# Neural-network predictions for materials that may not exist

With ML-r²SCAN, we obtain for MnPd in R-3m (remark: without LO-TO splitting) a maximum zone-center phonon frequency (no LO-TO splitting) of 228 1/cm.
Calculations on lithium hydrogen difluoride (LiHF2) in Pnnm with ML-r²SCAN (remark: without LO-TO splitting) yield a maximum zone-center phonon frequency (no LO-TO splitting) of 1805 1/cm.